# Machine-learning estimates for known or invented materials

1. two-layer NbRuTe4: ML-r2SCAN+rVV10 (remark: this method failed a lab check) W_sep 0.372 J/m2
2. two-layer Ni2InTe2: ML-r2SCAN+rVV10 (remark: this method failed a lab check) W_sep 0.443 J/m2
3. two-layer Pt2SbTe2: ML-r2SCAN+rVV10 (remark: this method failed a lab check) W_sep 0.559 J/m2
4. two-layer NbTe2: ML-r2SCAN+rVV10 (remark: this method failed a lab check) W_sep 0.452 J/m2
5. bilayer Ag2BrF(H2O): ML-r2SCAN+rVV10 (remark: this method failed a lab check) W_sep 0.571 J/m2
6. two-layer ONi2Te2: ML-r2SCAN+rVV10 (remark: this method failed a lab check) W_sep 0.413 J/m2
7. bilayer CoSb2O3Br2: ML-r2SCAN+rVV10 (remark: this method failed a lab check) W_sep 0.251 J/m2
8. bilayer SnH: ML-r2SCAN+rVV10 (remark: this method failed a lab check) W_sep 0.279 J/m2
9. bilayer Sc2GeI2 (group 166): ML-r2SCAN+rVV10 (remark: this method failed a lab check) W_sep 0.249 J/m2
10. two-layer HfGeTe4: ML-r2SCAN+rVV10 (remark: this method failed a lab check) W_sep 0.345 J/m2
11. two-layer VMoS4: ML-r2SCAN+rVV10 (remark: this method failed a lab check) W_sep 0.367 J/m2
12. bilayer LaAsS4: ML-r2SCAN+rVV10 (remark: this method failed a lab check) W_sep 0.264 J/m2
13. two-layer FeI2: ML-r2SCAN+rVV10 (remark: this method failed a lab check) W_sep 0.216 J/m2
14. two-layer MoZnSO6: ML-r2SCAN+rVV10 (remark: this method failed a lab check) W_sep 0.450 J/m2
15. two-layer SrPS3: ML-r2SCAN+rVV10 (remark: this method failed a lab check) W_sep 0.230 J/m2
16. two-layer Cr3Te4: ML-r2SCAN+rVV10 (remark: this method failed a lab check) W_sep 0.390 J/m2
17. two-layer Nb3SBr7: ML-r2SCAN+rVV10 (remark: this method failed a lab check) W_sep 0.248 J/m2
18. two-layer MnTm2S4: ML-r2SCAN+rVV10 (remark: this method failed a lab check) W_sep 0.337 J/m2
19. two-layer Zr5As2Se4: ML-r2SCAN+rVV10 (remark: this method failed a lab check) W_sep 0.382 J/m2
20. two-layer Nb2GeTe4: ML-r2SCAN+rVV10 (remark: this method failed a lab check) W_sep 0.328 J/m2
21. two-layer ZrI2: ML-r2SCAN+rVV10 (remark: this method failed a lab check) W_sep 0.250 J/m2
22. two-layer Cu2Se5: ML-r2SCAN+rVV10 (remark: this method failed a lab check) W_sep 0.411 J/m2
23. two-layer NbOsTe4: ML-r2SCAN+rVV10 (remark: this method failed a lab check) W_sep 0.374 J/m2
24. bilayer V2Te3: ML-r2SCAN+rVV10 (remark: this method failed a lab check) W_sep 0.343 J/m2
25. bilayer LuOBr: ML-r2SCAN+rVV10 (remark: this method failed a lab check) W_sep 0.272 J/m2
26. two-layer SnSeS: ML-r2SCAN+rVV10 (remark: this method failed a lab check) W_sep 0.250 J/m2
27. two-layer WCu2Te4: ML-r2SCAN+rVV10 (remark: this method failed a lab check) W_sep 0.338 J/m2
28. two-layer Np3Se4Cl: ML-r2SCAN+rVV10 (remark: this method failed a lab check) W_sep 0.364 J/m2
29. two-layer BiAsO3: ML-r2SCAN+rVV10 (remark: this method failed a lab check) W_sep 0.372 J/m2
30. bilayer Zn3In2Se6: ML-r2SCAN+rVV10 (remark: this method failed a lab check) W_sep 0.352 J/m2
31. two-layer ThTe2: ML-r2SCAN+rVV10 (remark: this method failed a lab check) W_sep 0.255 J/m2
32. bilayer Bi2SeS2: ML-r2SCAN+rVV10 (remark: this method failed a lab check) W_sep 0.273 J/m2